Machine-learning estimates for possibly hypothetical materials (not calculations).

LaScO3/Ba0.5Ca0.5SnO3 on BaZr0.25Ge0.75O3(001) / an ML model of a dielectric-dependent hybrid with spin–orbit coupling (remark: this method failed a lab check) / conduction band step from LaScO3 to Ba0.5Ca0.5SnO3 -2.82 eV
LaScO3/PbZrO3, pseudomorphic on KTaO3(001) / an ML model of a dielectric-dependent hybrid with spin–orbit coupling (remark: this method failed a lab check) / conduction band step from LaScO3 to PbZrO3 -2.33 eV
PbTi0.5Ge0.5O3/PbTi0.25Ge0.75O3 on SrTiO3(001) / an ML model of a dielectric-dependent hybrid with spin–orbit coupling (remark: this method failed a lab check) / conduction band step from PbTi0.5Ge0.5O3 to PbTi0.25Ge0.75O3 -0.48 eV
β-Al0.75In0.5Ga0.75O3/β-Ga1.5In0.5O3, pseudomorphic on β-AlIn0.25Ga0.75O3(−201) / an ML model of a dielectric-dependent hybrid with spin–orbit coupling (remark: this method failed a lab check) / conduction band step from β-Al0.75In0.5Ga0.75O3 to β-In0.5Ga1.5O3 -0.36 eV
CaGe0.5Sn0.5O3/Ag0.5K0.5TaO3, pseudomorphic on KTa0.75Nb0.25O3(001) / an ML model of a dielectric-dependent hybrid with spin–orbit coupling (remark: this method failed a lab check) / conduction band step from CaSn0.5Ge0.5O3 to K0.5Ag0.5TaO3 -0.06 eV
CaZrO3/Ba0.5Pb0.5Hf0.25Sn0.75O3, pseudomorphic on AgTaO3(001) / an ML model of a dielectric-dependent hybrid with spin–orbit coupling (remark: this method failed a lab check) / conduction band step from CaZrO3 to Ba0.5Pb0.5Hf0.25Sn0.75O3 -1.44 eV
Ag0.5K0.5NbO3/Sr0.5Pb0.5Sn0.5Ti0.5O3, pseudomorphic on BaZr0.75Sn0.25O3(001) / an ML model of a dielectric-dependent hybrid with spin–orbit coupling (remark: this method failed a lab check) / conduction band step from K0.5Ag0.5NbO3 to Sr0.5Pb0.5Sn0.5Ti0.5O3 1.28 eV
PbHf0.25Ti0.75O3/Ba0.5Pb0.5TiO3 on PbSn0.5Ti0.5O3(001) / an ML model of a dielectric-dependent hybrid with spin–orbit coupling (remark: this method failed a lab check) / conduction band step from PbHf0.25Ti0.75O3 to Ba0.5Pb0.5TiO3 -0.08 eV